ZnCuS2 [Pna21, no. 33] by ML-r²SCAN -> ΘD from the first moment of the phonon DOS 391 K
Rb4CdBr6 [R-3c, no. 167] by ML-r²SCAN+rVV10 -> ΘD from the first moment of the phonon DOS 155 K